Values estimated by a neural network for real and hypothetical materials (not calculations)

Task: estimate the ML-r2SCAN result for the (10-11) face of Ba3GaAu3 [R-3m, #166].
Answer: specific surface energy 0.47 J/m2

Task: estimate the ML-r2SCAN+rVV10 result for the (111) face of In3SnPb2Au3S12 [C2, #5].
Answer: specific surface energy 0.45 J/m2

Task: estimate the ML-r2SCAN+rVV10 result for the (111) face of Fe2PdS4 [Cmm2, #35].
Answer: specific surface energy 0.62 J/m2

Q: What does ML-r2SCAN give for the (010) face of Yb4NiSn2Mo6O29 [C2/c, #15]?
A: The specific surface energy is 0.73 J/m2.